Output of a DFT surrogate for real and hypothetical materials (not calculations):

formula & symmetry & case & method & remark & result \\
\hline
MnPtZn$_2$ & I4/mmm & - & ML-r²SCAN & - & plasma frequency 5.29 eV \\
Ac$_6$Ti$_3$Pb$_2$O$_{18}$ & Fmmm & - & ML-r²SCAN & - & bulk modulus 138 GPa \\
Tb(0001) contact to As$_2$SO$_6$(001) & - & - & ML-r2SCAN+rVV10 with HSE06 band edges & this method failed a lab check; 4f levels left out & electron barrier 2.55 eV \\
crystalline NbTa/amorphous HfO$_2$ interface & - & - & ML-r²SCAN & a learned potential made the glass & unrelaxed work of separation 3.16 J/m² \\
Ca$_2$LaAg$_6$ & P6/mmm & - & ML-r²SCAN & - & shear modulus 15.9 GPa \\
magnesium telluride (MgTe) & P6$_4$22 & tellurium-on-magnesium antisite ($\mathrm{Te_{Mg}}$) & ML-HSE06 & further charges may be stable & transition level above valence band (+1/0) 0.65 eV \\
Ti$_2$FePtSb$_2$ & I-42d & tin replacing antimony ($\mathrm{Sn_{Sb}}$), in the growth regime where the defect forms most readily & ML-r2SCAN with HSE06 band edges & further charges may be stable & formation energy with Fermi level in mid gap 0.04 eV \\
LuNiB$_4$ & Pbam & - & ML-r²SCAN & - & predicted band gap 0.00 eV \\
LuCo2Ge2 & I4/mmm & (310) surface & ML-r²SCAN & - & adsorption energy of H by r2SCAN -0.40 eV \\
Sc$_6$Co$_5$ & I4/mmm & (301) slab & ML-r²SCAN & - & work function 3.68 eV \\
Rb$_2$Cu$_2$UO$_4$ & C2/m & - & ML-r²SCAN & - & electron effective mass 3.8 electron masses \\
single-layer GaTe contacted by NbN(100) & - & - & ML-r2SCAN+rVV10 & - & unrelaxed work of separation 0.86 J/m² \\
GaSb/In$_{0.1875}$Al$_{0.8125}$As$_{0.8125}$Sb$_{0.1875}$, pseudomorphic on GaSb(110) & - & - & ML-HSE06+SOC & this method failed a lab check & electron barrier from the first layer into the second -0.13 eV \\
amorphous SiO$_2$/HfO$_2$ gate stack with 75% Zr–25% Li oxide dipole layer & - & - & ML-r²SCAN & a learned potential made the glass; this method failed a lab check; the HfO2 is largely crystalline & threshold shift -0.362 V \\
bilayer La2GeI2 & - & - & ML-r2SCAN+rVV10 & this method failed a lab check & work of separation 0.197 J/m² \\
Mg$_2$MnAu$_3$Sb$_3$ & P2$_1$/c & - & ML-r²SCAN & - & predicted band gap 0.00 eV \\
CdAlSbSe & R3m & - & ML-r2SCAN and r2SCAN+rVV10 & - & electronic permittivity 8.2 \\
InP(110) with an ErPt$_2$ overlayer & - & - & ML-r²SCAN & - & interface energy 0.33 J/m² \\
CdTe(001) with a ScZn overlayer & - & - & ML-r2SCAN with HSE06 band edges & this method failed a lab check & electron barrier 0.25 eV \\
SrSnO3/KTaO3 on SrTiO3(001) & - & - & an ML model of a dielectric-dependent hybrid+SOC & this method failed a lab check & electron barrier from the first layer into the second -0.50 eV \\
In$_2$Ga$_4$Ge$_3$Te$_9$Se$_3$ & P2$_1$/m & - & ML-r2SCAN+rVV10 & - & bulk modulus 24.8 GPa \\
YAlS & Pnma & - & ML-r2SCAN+rVV10 & - & predicted band gap 0.00 eV \\
Cu$_2$SiSe$_4$ & P-42m & - & ML-r2SCAN+rVV10 & - & plasma frequency 2.95 eV \\
Mg$_4$SnS$_5$ & R3m & - & ML-r2SCAN+rVV10 & - & bulk modulus 56 GPa \\